In0.625Ga0.375As0.8125P0.1875/In0.3125Al0.6875As0.125P0.875 on InP(110) was studied in ML-HSE06+SOC (remark: this method failed a lab check), where its barrier height for electrons going from the first layer to the second layer equals 0.54 eV.
Within ML-HSE06+SOC, the interface of In0.625Ga0.375As with ZnSe, pseudomorphic on GaAs(001) (remark: this method failed a lab check) is found to have a barrier height for electrons going from the first layer to the second layer of 0.63 eV.
the interface of In0.0625Al0.25Ga0.6875As with AlAs0.375P0.625, pseudomorphic on AlAs0.375P0.625(001) was studied in ML-HSE06+SOC (remark: this method failed a lab check), where its barrier height for electrons going from the first layer to the second layer equals -0.42 eV.
Within ML-HSE06+SOC, the interface of AlAs with Mg0.0625Zn0.9375O, pseudomorphic on ZnO(0001) (remark: this method failed a lab check) is found to have a barrier height for electrons going from the first layer to the second layer of -0.52 eV.